Surrogate-model predictions for known or invented materials (not calculations).

| Formula | Symmetry | Case | Functional | Remark | Result |
|---|---|---|---|---|---|
| Ir₄Mo₄Ni₃Co₄ | I4/mmm | - | ML-PBEsol | - | rigidity modulus 143 GPa |
| Ga₂IrRhCa | I4̄m2 | - | ML-r2SCAN | - | predicted band gap Eg 0.00 eV |
| Fr₂PoOF₄ | Cmcm | - | ML-r2SCAN | - | predicted band gap Eg 4.85 eV |
| NiNb₂(112) | Pnma | - | ML-r2SCAN | - | vacuum work function 4.26 eV |
| In₂Au₂Sr | P4/nmm | (Au_In + In_Au) defect complex, charge: 0 | ML-r2SCAN | - | antisite pair formation energy (nearby sites) 0.44 eV |
| CrBiBPTe₆ | R3 | - | ML-r2SCAN+rVV10 | - | average lattice thermal conductivity κL at 300 K without isotope scattering (Boltzmann transport equation, r2SCAN) 2.71 W m-1 K-1 |
| cubic Pd₃Sn (100)/cubic FeSi (110) contact | - | - | ML-r2SCAN+rVV10 with HSE06 band edges | this method failed a lab check | n-type Schottky barrier height 0.84 eV |
| VAsP | C2/m | - | ML-r2SCAN | - | plasma frequency 1.28 eV |
| Au₁₀Ni₆Cu₁₅Hf₃ | I4cm | - | ML-r2SCAN | - | plasma frequency 3.51 eV |
| Ta₄Mg₇BaN₁₂ | P1 | - | ML-r2SCAN | - | r2SCAN-calculated ε_inf 5.62 |
| Mg₄NiO₆H₂ | R3̄m | - | ML-r2SCAN+U | without LO-TO splitting | highest optical phonon frequency at Γ 2844 1/cm |
| TiO₂ (101) [I4₁/amd] covered by SiC (111)B [F4̄3m] | - | - | ML-r2SCAN+rVV10 | this method failed a lab check | interface separation energy 2.02 J m-2 |